orthorhombic Hf₃O₃N₂ (Cmcm, no. 63) (at 300 K) was studied in ML-DFT (r2SCAN), where its median lifetime (heat carriers) equals 32.6 ps.

tetragonal AlSeF (P4/nmm, no. 129) (at 300 K) was studied in ML-DFT (r2SCAN), where its median lifetime (heat carriers) equals 5.1 ps.

monoclinic HgMg₂Se₃ (Cc, no. 9) (at 300 K) was studied in ML-r²SCAN+rVV10, where its median lifetime (heat carriers) equals 16.1 ps.

tetragonal AgMg₂AlTe₄ (P4/nmm, no. 129) (at 300 K) was studied in ML-r²SCAN+rVV10, where its median lifetime (heat carriers) equals 24.0 ps.